Surrogate-model predictions

Calculations on Sb migration by the vacancy mechanism in Al2O3 (C2/m) (θ-phase, on Al's site, paired with a vacancy of Al, charge -1) with ML-estimated DFT (r2SCAN) yield a migration barrier of 3.03 eV.